Machine-learning estimates, not calculations

compound  theory  remark  interfacial work of separation [J m⁻²]
tetragonal Ba2PbO4(110)/cubic ScN(100) stack  estimated r2SCAN+rVV10  -  1.39
Mo-ended A15-structured Mo3Si(110)–Be(0001) interface  estimated r2SCAN+rVV10  this method has passed no lab check, and failed one on pairs that react  4.26
I4/m Ti5Te4(110) on P63/mmc Zr2InN(0001)  estimated r2SCAN+rVV10  -  2.21
Ni(001) on BN(0001) (layered boron nitride structure)  estimated r2SCAN+rVV10  this method failed its lab check  0.54